Estimates, from a fitted model

For each compound: ML-estimated Debye temperature [K]; ML-estimated bulk modulus [GPa]
TaSn0.7Ge0.3S2 [#194] = 250 80
Au0.1Pd0.9S2 = 250 43
Ca5TaCo3Sb8 = 260 66
platinous iodide (PtI2) = 120 22
RbLi2Sb = 220 18
Sr0.98K0.02Mn2Sb2 = 240 39
ZnGa3Fe3 [#230] = 370 120
Nb2Co = 350 200
Nb0.92Sb0.08 = 280 170
HgTaTe2 = 130 40
Sm2Al6Sn4Au = 280 73
Tb0.91Se2 = 240 76
Li2SnCd [#216] = 250 40
Cd2Cu = 240 71
PrSiAsO = 290 74
SrOs4P12 = 500 180
SrBaWCuO6 = 350 120
LaIn3S [#107] = 190 57
LaCoIn0.8Ge0.2 [#62] = 230 65
CoFeNb = 420 210
TiNb2Ir = 360 220
bismuth monophosphide (BiP) = 180 44
Pt(SeO3)2 = 250 35
Hf4Sc2O = 260 110
BaLi2Ti2Si4S14 = 310 36
Cd3ZnHfO6 = 340 150
La2W = 150 48
Ag0.97Au0.03 = 220 110
SrSn3 = 200 40
AgCl0.95O0.05 [#225] = 150 43
TaSe1.86N0.14 = 200 64
Se8H32B6MoO2 = 230 11